Surrogate-model predictions for real and hypothetical materials.

| crystal | space group | case | functional | remark | (0/−1) thermodynamic transition level above the valence band edge [eV] |
|---|---|---|---|---|---|
| AgInMo2O8 | P2/c | Ag vacancy | ML-r²SCAN with HSE06 band edges | further charges may be stable | 0.61 |
| ordered AgGa<sub>0.5</sub>Al<sub>0.5</sub>Se<sub>2</sub> | No. 82 | Ni at the Ga position (Ni<sub>Ga</sub>) | ML-r²SCAN+rVV10 with HSE06 band edges | further charges may be stable | 0.78 |